Estimates for ideal, clean interfaces

hexagonal Pt₂Si₃(0001) with a tetragonal ZrAl₃(001) overlayer | estimated r2SCAN+rVV10 | work of separation 3.16 J/m²
tetragonal Ag₂BaGeS₄(110) with a cubic Ni(100) overlayer | estimated r2SCAN+rVV10 (remark: this method failed a lab check: work of separation) | work of separation 1.83 J/m²
tetragonal CdZnTe₂(100) [zincblende (110)] with a tetragonal Ta₅Si₃(110) overlayer | estimated r2SCAN+rVV10 (remark: this method failed a lab check: work of separation) | work of separation 2.02 J/m²
hexagonal MgMoN₂(10-10) with an orthorhombic LaYO₃(110) overlayer | estimated r2SCAN+rVV10 | work of separation 1.93 J/m²
rhombohedral Sr₂NI(10-14) with a tetragonal NbIr(100) overlayer | estimated r2SCAN+rVV10 (remark: this method failed a lab check: work of separation) | work of separation 1.75 J/m²
monoclinic MoO₂(010) with a cubic SrTl(100) overlayer | estimated r2SCAN+rVV10 | work of separation 2.24 J/m²
orthorhombic CuSe₂(001) with a cubic Cu(110) overlayer | estimated r2SCAN+rVV10 | work of separation 2.16 J/m²
cubic FeSi(110) with a SnSe(100) (Pnma) overlayer | estimated r2SCAN+rVV10 | work of separation 1.19 J/m²
hexagonal AlTi₄N₃(0001) with a cubic YPt₂(110) overlayer | estimated r2SCAN+rVV10 | work of separation 4.57 J/m²
tetragonal LaCuOS(001) with an orthorhombic Bi₂MoO₆(100) overlayer | estimated r2SCAN+rVV10 | work of separation 0.85 J/m²
tetragonal V₃B₂(110) with a hexagonal TaGe₂(10-10) overlayer | estimated r2SCAN+rVV10 | work of separation 4.28 J/m²
rhombohedral Al₂O₃(01-12) with a hexagonal Ti₂GaC(0001) overlayer | estimated r2SCAN+rVV10 (remark: this method failed a lab check: work of separation) | work of separation 2.54 J/m²
orthorhombic Ba₃P₄(100) with a rhombohedral Zr₃O(11-23) overlayer | estimated r2SCAN+rVV10 (remark: this method failed a lab check: work of separation) | work of separation 2.46 J/m²
orthorhombic Cs₂S(100) with a hexagonal Nb₃Te₄(10-10) overlayer | estimated r2SCAN+rVV10 (remark: this method failed a lab check: work of separation) | work of separation 1.07 J/m²
tetragonal Si₃Ge(112) [diamond structure (110)] with a tetragonal In(110) overlayer | estimated r2SCAN+rVV10 (remark: this method failed a lab check: work of separation) | work of separation 1.52 J/m²
P-3m1 Sb2Te(0001) on P63/mmc LaSeF(0001) | estimated r2SCAN+rVV10 (remark: this method failed a lab check: work of separation) | work of separation 0.38 J/m²